Estimates, from a fitted model

For each compound: ML-estimated thermal conductivity [W/(cm K)]; ML-estimated point of fusion [K]; ML-estimated formation enthalpy [eV/atom]
Mg2Ge0.39Si0.61: 0.0400, 1346, -0.29
In₀.₅₁₂₁Ga₀.₀₂₇Nb₃Te₄: 0.0151, 1636, -0.53
Zr0.94Y0.06O1.926 (Fm-3m): 0.0401, 2608, -3.81
Bi3 Eu1 Ni5: 0.086, 1194, -0.27
As3 Pt6 Y7: 0.114, 1961, -1.28
Hg₄.₉₅Pd₀.₀₅Br₂O₄: 0.0101, 843, -0.53
Zr2CoP5: 0.091, 1668, -0.98
K2SrSb10S17: 0.0079, 855, -0.56